ML-DFT (r2SCAN) predicts that Ga4Bi2O [I4/mmm] has an elastic constant (C66) of 28.2 GPa. ML-DFT (r2SCAN) predicts that Pd2Zn3PtSi4 [P-4m2] has an elastic constant (C66) of 36.0 GPa. ML-r2SCAN+rVV10 predicts that Sr₂TeSe₃ [Immm] has an elastic constant (C66) of 11.0 GPa. ML-r2SCAN+U gives CoNaCs₂F₆ [Immm] an elastic constant (C66) of 21.2 GPa. ML-DFT (r2SCAN) gives Ti2Zn [I4/mmm] an elastic constant (C66) of 42.3 GPa. ML-r2SCAN+U predicts that Mn₂MgBaF₈ [P1̄] has an elastic constant (C66) of 25.3 GPa. ML-DFT (r2SCAN) gives W₂AuCrLa [I4̄m2] an elastic constant (C66) of 55.2 GPa. ML-DFT (r2SCAN) predicts that Ga₂Ag₂La [I4/mmm] has an elastic constant (C66) of 26.6 GPa.